Estimated by a model fitted to DFT

Calculations on a film of BaNbO3 (111) on Ta2C (01-11) with ML-estimated r2SCAN+rVV10 yield an ideal work of separation (W_sep) of 2.57 J/m^2.
With ML-estimated r2SCAN+rVV10, we obtain for a film of CoPt (101) on MnAs (10-10) an ideal work of separation (W_sep) of 2.4 J/m^2.
Calculations on a film of Nb3Si2 (100) on Tl2PtCl6 (100) with ML-estimated r2SCAN+rVV10 (remark: this method failed a lab check: work of separation) yield an ideal work of separation (W_sep) of 2.27 J/m^2.
Calculations on a film of ScAl3 (110) on HoRh (111) with ML-estimated r2SCAN+rVV10 yield an ideal work of separation (W_sep) of 3.53 J/m^2.
Calculations on a Pt (001) coating on fluorite-structured CeO2 (110) with ML-estimated r2SCAN+rVV10 (remark: this method failed a lab check: a work of adhesion's change between two substrates) yield a separation work of 1.66 J/m^2.
Calculations on I-4 Zr3Te(100) on Pnma CaZrO3(010) with ML-estimated r2SCAN+rVV10 (remark: this method failed a lab check: work of separation) yield an ideal work of separation (W_sep) of 2.26 J/m^2.
With ML-estimated r2SCAN+rVV10, we obtain for a Zn (0001) coating on molybdenum disilicide-structured MoSi2 (001) (remark: this method has passed no lab check, and failed one on pairs that react) a separation work of 1.86 J/m^2.
Calculations on a film of hexagonal GaN (11-20) on Ca2GeO4 (100) with ML-estimated r2SCAN+rVV10 yield an ideal work of separation (W_sep) of 1.21 J/m^2.
With ML-estimated r2SCAN+rVV10, we obtain for a film of Ba3As2O8 (0001) on Ca3BiN (110) an ideal work of separation (W_sep) of 0.79 J/m^2.
With ML-estimated r2SCAN+rVV10, we obtain for a film of YbPd (110) on BeF2 (10-10) (remark: this method failed a lab check: work of separation) an ideal work of separation (W_sep) of 1.18 J/m^2.
With ML-estimated r2SCAN+rVV10, we obtain for Pm-3m YPd3(111) on Fm-3m SrS(100) (remark: this method failed a lab check: work of separation) an ideal work of separation (W_sep) of 1.13 J/m^2.
Calculations on a film of ScAl3 (111) on MgB2 (0001) with ML-estimated r2SCAN+rVV10 yield an ideal work of separation (W_sep) of 3.92 J/m^2.
Calculations on a film of W2C (010) on SbI3 (01-12) with ML-estimated r2SCAN+rVV10 (remark: this method failed a lab check: work of separation) yield an ideal work of separation (W_sep) of 2.42 J/m^2.
With ML-estimated r2SCAN+rVV10, we obtain for a film of ZnV2O6 (10-1) on InI (001) an ideal work of separation (W_sep) of 0.4 J/m^2.
With ML-estimated r2SCAN+rVV10, we obtain for a film of PtTe2 (0001) on V2AlC (0001) an ideal work of separation (W_sep) of 2.37 J/m^2.
With ML-estimated r2SCAN+rVV10, we obtain for Pm-3m ErMg(111) on C2/m MgV2O6(10-1) (remark: this method failed a lab check: work of separation) an ideal work of separation (W_sep) of 2.7 J/m^2.